# Neural-network predictions for real and hypothetical materials (not simulated directly)

Compound	Space group	System	Functional	Result
LaCuGa	P63/mmc, hexagonal	Cu–Ga antisite pair, charge: 0	ML-r²SCAN	antisite pair formation energy (nearby sites) 0.11 eV
AgMgRuF6	C2/c, monoclinic	-	ML-r²SCAN	B0 52 GPa
PbV2O7	Pa-3, cubic	Pb–V antisite pair, charge: 0	ML-r²SCAN	antisite pair formation energy (nearby sites) 2.84 eV
Sr2O(CN2)	C2/c, monoclinic	(131)-oriented surface, from the bulk band edges	ML-r²SCAN+U	VBM depth below vacuum 4.50 eV